Estimated by a model fitted to DFT

Compound; Symmetry; Case; Method; Result
silicon; -; -2 state of Fe substituting Si and migrating via a Si vacancy; ML-predicted r2SCAN; kinetic barrier to long-range diffusion 1.57 eV
SiC; P63mc; vacancy-mediated Ca diffusion, 4H, on Si's site, paired with a vacancy of Si, charge +2; ML-predicted r2SCAN; rate-limiting migration barrier 4.79 eV
GaN; P63mc; interstitially diffusing Zr carrying total charge 0, wurtzite; ML-r2SCAN; migration barrier 1.84 eV
α-Al2O3; -; Bi(i) in charge state +3; ML-r2SCAN; migration barrier 3.05 eV
rock-salt TiC; -; Cu on the C site paired with a C vacancy; ML-estimated r2SCAN; migration barrier 4.09 eV
rhombohedral YOF; -; interstitial Pt atoms, q = 0; estimated HSE06; migration barrier 1.57 eV
GaAs; F-43m; Re_i in charge state 0, zinc-blende; ML-estimated r2SCAN; migration barrier 1.03 eV
wurtzite BeO; -; +3 state of mobile interstitial Mo; surrogate HSE06; activation energy for migration 2.42 eV